Approximate values: calculated results with some random noise added.

With exchange and correlation described by approximate HSE06, the E_mig along [0 0 1] for Au migration by the interstitial mechanism in SiO2 (P3221, α-quartz, charge -1) is about 0.6 eV.
Within the approximate HSE06 approximation, the migration energy (Em) for three-dimensional transport for Ge interstitial migration in cubic gallium arsenide (GaAs) (F-43m, zinc-blende, neutral) takes the value 1.19 eV.
Going by approximate HSE06, the E_mig along [1 -1 0] for F interstitial migration in tetragonal germanium dioxide (GeO₂) (P4₂/mnm, rutile, +1 charge state) should be 1.65 eV.
For Cu interstitial migration in tetragonal zirconium silicate (ZrSiO₄) (I4₁/amd, zircon-type, +2 charge state, unpaired electrons: 1), the E_mig along [0 0 1] expected from approximate HSE06 is 0.1 eV.
Evaluating the E_mig along [0 1 0] for Ta interstitial migration in monoclinic alumina (Al₂O₃) (C2/m, θ-phase, +5 charge state) (remark: r2SCAN's barrier changed by +0.77 eV from the smaller supercell to the larger, so it may not be converged in the cell's size; In r2SCAN a form with the displaced host atom further from the guest, or the host further rearranged, lies up to 0.3 eV below the lowest compact form; The r2SCAN search in 240 sites also met a path whose top is at only about 2.1 eV) with approximate r2SCAN gives about 2.4 eV.
In the case of As migration by the interstitial mechanism in YF3 (Pnma, orthorhombic, charge -1), the migration energy (Em) for three-dimensional transport from approximate HSE06 is about 1.18 eV.
Using approximate HSE06, we find that the migration energy (Em) for three-dimensional transport for F interstitial migration in tetragonal titanium dioxide (TiO₂) (I4₁/amd, anatase, -1 charge state) is 0.0 eV.
Result for Mn migration by the interstitial mechanism in LaAlO3 (R-3c, rhombohedral, charge 0, unpaired electrons: 1), approximate r2SCAN level, E_mig along [1 2 -1]: 2.09 eV.
For reference, the approximate HSE06 E_mig along [0 0 1] for P interstitial migration in trigonal silica (SiO₂) (P3₂21, α-quartz, +1 charge state) (remark: The lowest form's or the saddle's largest moves, in the smaller cell and then in HSE06, add up to over 0.8 Å, so HSE06's value is less sure) is about 0.5 eV.
Applied to Be interstitial migration in cubic gallium phosphide (GaP) (F-43m, zinc-blende, +2 charge state), approximate HSE06 gives the migration energy (Em) for three-dimensional transport as about 1.1 eV.
